Machine-learning estimates, not calculations

P4/mmm TiAl(110) on P63/mmc MoS2(0001) by estimated r²SCAN+rVV10 (remark: this method failed a lab check: work of separation) -> work of separation 1.1 J/m²
body-centered cubic Nb(111)/cubic perovskite KTaO3(110) junction by estimated r²SCAN+rVV10 (remark: this method failed a lab check: work of separation) -> work of separation 2 J/m²
P-4m2 HgCdTe2(100) [zincblende (110)] on Pm-3m BaSnO3(110) by estimated r²SCAN+rVV10 -> work of separation 0.6 J/m²
tetragonal Nb5Se4(100)/hexagonal Re(10-10) junction by estimated r²SCAN+rVV10 -> work of separation 2 J/m²
cubic C(111)/tetragonal AgTcO4(101) junction by estimated r²SCAN+rVV10 -> work of separation 2 J/m²
Pm-3n V3Si(110) on I4/mmm Ca4P2O(001) by estimated r²SCAN+rVV10 (remark: this method failed a lab check: work of separation) -> work of separation 1.7 J/m²
orthorhombic As2SO6(001)/trigonal Te(10-10) junction by estimated r²SCAN+rVV10 -> work of separation 0.2 J/m²
film of Cu(111) on ZrO2(210) (polar orthorhombic hafnia structure) by estimated r²SCAN+rVV10 (remark: this method failed a lab check: a work of adhesion's change between two substrates) -> work of separation 1.1 J/m²
D0a Cu3Al(001)/cementite-type Cr3C(011) junction by estimated r²SCAN+rVV10 -> work of separation 4 J/m²
cubic CoSi(111)/hexagonal LaZn5(0001) junction by estimated r²SCAN+rVV10 -> work of separation 3.4 J/m²
3C-Ag(100)/cubic ZrB12(110) junction by estimated r²SCAN+rVV10 -> work of separation 2.3 J/m²
fcc Cu(110)/cubic HfPdSn(100) junction by estimated r²SCAN+rVV10 (remark: this method failed a lab check: work of separation) -> work of separation 2.8 J/m²
cubic CoSi2(110)/cubic PrH2(110) junction by estimated r²SCAN+rVV10 -> work of separation 2.7 J/m²
hexagonal Mg(0001)/L12 TmIn3(111) junction by estimated r²SCAN+rVV10 -> work of separation 1.5 J/m²
cubic Rb2S(110)/rhombohedral BiI3(01-12) junction by estimated r²SCAN+rVV10 -> work of separation 0.7 J/m²
tetragonal TaTe4(100)/monoclinic Ta2Se3(10-1) junction by estimated r²SCAN+rVV10 -> work of separation 0.4 J/m²